Machine-learning estimates, not calculations

monoclinic HfO2 (P21/c), Si_O-Cr_i pair by ML-HSE06 (remark: shallow levels aren't counted) → +6/+4 charge-state transition energy above the VBM 2.06 eV
SiC (F-43m), 0 state of O on C moving with a neighbouring V_C, 3C by ML-r2SCAN → migration barrier 3.98 eV